CaAu8Ga2 [C2/m] | ML-r2SCAN meta-GGA | plasma frequency: 5.16 eV
InAs₀.₁₈₇₅P₀.₈₁₂₅/In₀.₃₇₅Al₀.₆₂₅As interface, pseudomorphic on Zn₀.₆₈₇₅Cd₀.₃₁₂₅S(001) | ML-HSE06 + SOC (remark: this method failed a lab check) | electron barrier from the first layer into the second: 0.36 eV
monoclinic tetracalcium diphosphate monoxide (Ca₄O(PO₄)₂) [P2₁/c] | ML-r2SCAN+U | electron effective mass: 0.55 electron masses
NbC on InAs(110) | ML-r2SCAN meta-GGA | interface energy: 0.91 J/m²
monoclinic Si₁₂H₈Sb₄NiO₂ [P2₁/c] | ML-r2SCAN+rVV10 | formation energy: -0.26 eV per atom
monoclinic Al₃Ge₃N₇ [Pm], N on the Ge site | ML-HSE06 hybrid DFT (remark: further charges may be stable) | transition level above valence band (+1/0): 1.54 eV
ML MoS₂ contacted by Mo(100) | ML-r2SCAN+rVV10 | unrelaxed work of separation: 2.69 J/m²
crystalline Ir₃Pt gate on a-HfSiO₄, interfacial oxygen 2 nm⁻² | ML-r2SCAN meta-GGA (remark: a learned potential made the glass) | unrelaxed work of separation: 0.93 J/m²
bilayer LuI3 | ML-r2SCAN+rVV10 (remark: this method failed a lab check) | work of separation: 0.185 J/m²
GaAs(100)/hexagonal GaN(112̄0) heterojunction | ML-r2SCAN+rVV10 with HSE06 band edges | valence offset (film less substrate): 1.25 eV
HfScCu [C2/m], (010) surface | ML-r2SCAN meta-GGA | surface energy: 1.71 J/m²
In₀.₅Al₀.₅As/In₀.₀₆₂₅Al₀.₅₆₂₅Ga₀.₃₇₅As₀.₄₃₇₅Sb₀.₅₆₂₅ interface, pseudomorphic on InP(001) | ML-HSE06 + SOC (remark: this method failed a lab check) | hole barrier from the first layer into the second: -0.54 eV
β-Al₁.₂₅In₀.₅Ga₀.₂₅O₃/β-Ga₂O₃ interface, pseudomorphic on β-Al₁.₅In₀.₅O₃(001) | an ML model of a dielectric-dependent hybrid + SOC (remark: this method failed a lab check) | electron barrier from the first layer into the second: -0.43 eV
ZrBaCuIn [R-3m] | ML-r2SCAN meta-GGA | plasma frequency: 2.23 eV
trigonal Pt₃B₈S₁₄ [P3̄] | ML-r2SCAN+rVV10 | formation energy: -0.47 eV per atom
rhombohedral K₇Mo₃O₁₃ [R3̄m], at T = 300 K | ML-r2SCAN+U | isotopically pure lattice thermal conductivity: 0.61 W/(m K)